Estimates, from a fitted model

ML-estimated highest Γ-point phonon frequency [wavenumbers]
GaLi2BaGeH3 is 1112
CeTe2S6 is 412
Cs2PtBr4I2 is 224
ZrY2P4O15 is 1208
K2NaIn0.97Ce0.03F6 is 527
Na0.25K0.75Si is 520
ErGa3B4O12 is 1353
MnNiS4 is 463
Sn2Sm3ClO8 is 742
WCaSr2S6 is 456
ReSrH9 (P63/mmc) is 2093
DyRu3N0.2C0.8 is 645
BiI0.2Br0.8 is 146
PbS2 (lead disulfide) is 471
Lu2O5Zn2 is 665
V2ScTmO8 is 921
Cu3PbO4 is 589
NiLiC2 is 1656